Properties predicted by machine learning (not first-principles results)

Within ML-r2SCAN meta-GGA, the Co–Rh exchange defect in Co8P8RuRh7 (space group R3m, no. 160) (charge: 0) is found to have an energy to exchange two nearby atoms of -0.03 eV.

Within ML-r2SCAN meta-GGA, the Si–Ir exchange defect in iridium silicide Ir5Si3 (space group Pbam, no. 55) (charge: 0) is found to have an energy to exchange two nearby atoms of 2.31 eV.

Within ML-r2SCAN meta-GGA, the Ga–Mn exchange defect in manganese gallium silicide MnGa2Si3 (space group P-4m2, no. 115) (charge: 0) is found to have an energy to exchange two nearby atoms of 1.15 eV.

Within ML-r2SCAN meta-GGA, Nb and Ge on each other's sites in GeNb4Te8 (space group Imm2) (charge: 0) is found to have an energy to exchange two nearby atoms of 1.80 eV.

Within ML-r2SCAN meta-GGA, the Pd–Si exchange defect in erbium palladium silicide ErPd2Si (space group Pnma, no. 62) (charge: 0) is found to have an energy to exchange two nearby atoms of 1.78 eV.

The Ga–Ti exchange defect in Ti-V-Ga compound TiVGa6 (space group P4/mmm, no. 123) (charge: 0) was studied in ML-r2SCAN meta-GGA, where its energy to exchange two nearby atoms equals 2.16 eV.

Within ML-r2SCAN meta-GGA, the Ti–Pd exchange defect in Li-Ti-Pd compound LiTiPd6 (space group Fm-3m, no. 225) (charge: 0) is found to have an energy to exchange two nearby atoms of 0.77 eV.

The Ir–Zn exchange defect in Ir-Zn compound IrZn (space group Pm-3m, no. 221) (charge: 0) was studied in ML-r2SCAN meta-GGA, where its energy to exchange two nearby atoms equals 1.02 eV.

The Al–Si exchange defect in calcium aluminum silicide Ca3Al2Si2 (space group Immm, no. 71) (charge: 0) was studied in ML-r2SCAN meta-GGA, where its energy to exchange two nearby atoms equals 0.56 eV.

The Ca–Ti exchange defect in calcium titanium oxide CaTi2O5 (space group Pbam, no. 55) (charge: 0) was studied in ML-r2SCAN meta-GGA, where its energy to exchange two nearby atoms equals 3.04 eV.

Within ML-r2SCAN meta-GGA, the Cu–Ru exchange defect in cadmium copper ruthenium oxide CdCu3Ru4O12 (space group Im-3, no. 204) (charge: 0) is found to have an energy to exchange two nearby atoms of 1.41 eV.

Within ML-r2SCAN meta-GGA, the Au–Ni exchange defect in nickel gold fluoride NiAu2F8 (space group P21/c, no. 14) (charge: 0) is found to have an energy to exchange two nearby atoms of 2.02 eV.